Machine-learning estimates, not calculations

[ML-estimated HSE06] zinc-blende BN, extra Ni atom between lattice sites and substitutional C on the B site side by side (remark: shallow levels aren't counted): thermodynamic +2/+1 level above the valence band = 1.84 eV
[surrogate r2SCAN] 4H-SiC, Mg on the C site paired with a C vacancy in charge state +2: migration energy = 4.95 eV
[ML-predicted HSE06] α-quartz SiO2, Li at an interstitial site adjacent to C at a site normally held by O (remark: shallow levels aren't counted): distance of the +3/+2 level below the conduction band = 6.72 eV
[estimated HSE06] ZB GaAs, one F atom in place of a host As atom and Sn occupying one Ga site on neighbouring sites (remark: shallow levels aren't counted): transition level above valence band (+1/-1) = 0.95 eV
[ML-estimated HSE06] diamond-cubic Ge [Fd-3m], Cu on Ge's site next to P on Ge's site (remark: shallow levels aren't counted): (0/-2) level measured from the valence band maximum = 0.34 eV
[estimated r2SCAN] GaN [P63mc], Zn interstitial [0], wurtzite: energy barrier for diffusion (excluding formation) = 0.73 eV
[ML-predicted HSE06] bixbyite Sc2O3, F_i interstitial beside P on the O site: energy gain upon P_O(+5) + F_i(-1) → P_O–F_i(+4) = 2.87 eV
[ML-HSE06] wurtzite ZnO [P63mc], nearest-neighbour pair of interstitial C and Mg on the Zn sublattice: neutral complex dissociation energy = 0.11 eV
[ML-predicted HSE06] rutile TiO2, one Ba atom in place of a host Ti atom as a nearest neighbour of substitutional Ta on the Ti site: binding energy of the -1 complex = 0.1 eV
[ML-estimated HSE06] quartz-type GeO2, complex of N replacing an O atom and Sc substituting for Ge: charge-neutral pair binding energy = 1.21 eV
[estimated HSE06] rhombohedral perovskite LaAlO3, P at a site normally held by La with the Nb_Al substitutional defect as its nearest neighbour (remark: shallow levels aren't counted): -2/-3 thermodynamic level (from VBM) = 4.91 eV
[surrogate HSE06] monoclinic HfO2, complex of N at an O site and Se replacing an O atom (remark: shallow levels aren't counted): transition level above valence band (+7/+5) = 0.66 eV
[surrogate HSE06] HfSiO4 [I41/amd], complex of one Lu atom in place of a host Hf atom and the Ba_Si substitutional defect at nearest-neighbour separation: complex binding energy, Ba_Si(-2) + Lu_Hf(-1) → Ba_Si–Lu_Hf(-3) = -0.54 eV
[estimated HSE06] wurtzite AlN, one Cd atom in place of a host Al atom and substitutional Ti on the Al site on neighbouring sites: equilibrium binding energy at the valence band's top = 0 eV
[surrogate HSE06] Hf0.5Zr0.5O2 in hafnia's polar orthorhombic form, with Hf and Zr in alternate (001) planes, Mn_Zr substitution next to Sr at a Hf site: binding energy (positive if they attract) (Mn_Zr(-2) + Sr_Hf(-2) → Mn_Zr–Sr_Hf(-4)) = -0.44 eV
[surrogate HSE06] 2H-MoS2 [P63/mmc], complex of interstitial O and Li at a site normally held by Mo at nearest-neighbour separation (remark: shallow levels aren't counted): transition level above valence band (-2/-3) = 1.25 eV
[ML-HSE06] Cu2O [Pn-3m], interstitial Zn in charge state +2, cuprite: migration enthalpy = 0.35 eV
[ML-predicted HSE06] Y2O3 [Ia-3], -1 state of substitutional As on the O sublattice diffusing with a O vacancy, bixbyite: rate-limiting migration barrier = 3.02 eV
[surrogate HSE06] θ-Al2O3, vacancy of Al next to interstitial Co (remark: shallow levels aren't counted): E_C − ε(+1/0) = 5.86 eV
[ML-HSE06] silicon, F atom at an interstitial site next to interstitial Si (remark: shallow levels aren't counted): (+1/-1) level measured from the valence band maximum = 0.96 eV
[surrogate HSE06] zinc-blende AlAs, Ba on Al's site next to interstitial Ni: energy released by the reaction Ba_Al(+1) + Ni_i(+1) → Ba_Al–Ni_i(+2) = 0.35 eV
[estimated HSE06] monoclinic ZrO2, one N atom in an interstitial position paired with Si at a site normally held by Zr at nearest-neighbour distance (remark: shallow levels aren't counted): transition level above valence band (-2/-3) = 5.21 eV
[surrogate HSE06] InGaZnO4 [P2/m], Cd_In-S_O complex, an ordered alloy (remark: shallow levels aren't counted): transition level for +1/-1 relative to the VBM = 1.54 eV
[surrogate HSE06] fluorite CeO2, nearest-neighbour configuration of Sr substituting for Ce and the Te-on-O substitution (remark: shallow levels aren't counted): depth of the +2/0 level below the CBM = 2.15 eV
[surrogate HSE06] diamond, nearest-neighbor pair of a Li interstitial and an extra, interstitial Li atom: stabilization energy of the pair in Li_i(0) + Li_i(+1) → Li_i–Li_i(+1) = 1.36 eV
[ML-estimated HSE06] zinc-blende InP [F-43m], I_P-La_In complex (remark: shallow levels aren't counted): ε(+2/0) above the valence band maximum = 1.22 eV
[ML-HSE06] cassiterite (SnO2), Hf_Sn substitutional defect immediately neighbouring a single C atom replacing Sn: binding energy with pair and constituents neutral = 0.42 eV
[estimated HSE06] bixbyite In2O3 [Ia-3], B in place of one In atom paired with Ge in place of one In atom (remark: shallow levels aren't counted): location of ε(+2/+1) above the valence band edge = 0.58 eV
[surrogate HSE06] sphalerite-type CdTe, first-neighbour pair formed by one Ge atom in place of a host Cd atom and the Li_i defect: complex binding energy, Ge_Cd(0) + Li_i(+1) → Ge_Cd–Li_i(+1) = 0.24 eV
[surrogate HSE06] hexagonal La2O3 [P-3m1], Na on La's site next to interstitial K: binding energy (positive if they attract) (Na_La(-2) + K_i(+1) → Na_La–K_i(-1)) = 0.8 eV
[ML-estimated HSE06] β-Ga2O3 [C2/m], single Li atom replacing Ga as a nearest neighbour of Cl at a site normally held by O: binding energy of the complex formed via Cl_O(+1) + Li_Ga(0) → Cl_O–Li_Ga(+1) = 1.2 eV
[ML-estimated HSE06] wurtzite BeO [P63mc], nearest-neighbor pair of a tantalum atom occupying a beryllium site and phosphorus substituting for oxygen: defect-pair binding energy for P_O(-1) + Ta_Be(+2) → P_O–Ta_Be(+1) = 2.94 eV